Estimates, from a fitted model

# ML-estimated bulk modulus [GPa]
copper zinc oxide (Cu₀.₀₁Zn₀.₉₉O): 141
LiFe7Ge3O14: 144
aluminum iron oxide (Al₁.₂₅Fe₀.₇₅O₃): 202
Cu2NF: 71
Tb₆Si₂O: 76
thulium nickel phosphide (TmNiP): 125
samarium holmium gallium oxide (Sm₀.₂₅Ho₀.₇₅GaO₂.₉₈₂) [Pnma]: 190
EuMn₄TeAs₄ [P4/mmm]: 47.1